ML-r2SCAN gives BaCr on amorphous Al2O3 with 2 O/nm² between them (remark: a learned potential made the glass; this method failed a lab check) a metal gate effective work function of 3.17 eV.

ML-r2SCAN with HSE06 band edges predicts that a missing Se atom (v$_\text{Se}$) in Mg$_2$GeSe$_4$ (space group Pnma) (remark: further charges may be stable) has a donor level (+1/0) above E$_v$ of 0.75 eV.

an ML model of the study of adsorption in HSE06+D4 (starting from r2SCAN's structures) gives a NiAuSb(211) slab (space group F$\bar{4}$3m) an energy of adsorption of CO from the D4-corrected HSE06 hybrid functional of -1.59 eV.

ML-r2SCAN gives Sb$_2$AlB$_3$ (space group Immm) a formation energy from the elements of 0.20 eV atom⁻¹.

an ML model of a dielectric-dependent hybrid + spin-orbit coupling predicts that the junction between Ba$_{0.5}$Ca$_{0.5}$Hf$_{0.25}$Sn$_{0.75}$O$_3$ and KNbO$_3$, pseudomorphic on NaSbO$_3$(001) (remark: this method failed a lab check) has an electron barrier from Ba$_{0.5}$Ca$_{0.5}$Hf$_{0.25}$Sn$_{0.75}$O$_3$ into KNbO$_3$ of -2.06 eV.

ML-r2SCAN gives a CaV$_2$O$_6$(201) slab (space group C2/m) (from the bulk band edges) an ionisation energy of 8.60 eV.

ML-r2SCAN+rVV10 predicts that BL SiCrTe$_6$ (remark: this method failed a lab check) has a work of separation of 0.342 J m-2.

ML-r2SCAN gives Ti5Si3C8 (space group R-3m) a B$_0$ of 263 GPa.

ML-r2SCAN predicts that a Li$_2$SnF$_6$(201) slab (space group P4$_2$/mnm) (from the bulk band edges) has an ionisation energy of 10.18 eV.

ML-r2SCAN predicts that amorphous SiO2/HfO2 with an oxide layer of 50% Dy and 50% Yb (remark: a learned potential made the glass; this method failed a lab check; the HfO2 is largely crystalline) has a threshold voltage shift of -0.339 V.

ML-HSE06 + spin-orbit coupling predicts that the junction between InAs$_{0.3125}$P$_{0.6875}$ and In$_{0.25}$Al$_{0.75}$As$_{0.5}$Sb$_{0.5}$, pseudomorphic on InP(001) (remark: this method failed a lab check) has an electron barrier from InAs$_{0.3125}$P$_{0.6875}$ into In$_{0.25}$Al$_{0.75}$As$_{0.5}$Sb$_{0.5}$ of 0.85 eV.

ML-r2SCAN with HSE06's shift predicts that amorphous Nb48Si29B23 oxynitride with 30% N (remark: a learned potential made the glass; this method failed a lab check) has an estimated optical band gap E$_g$ from the Tauc plot of 3.40 eV.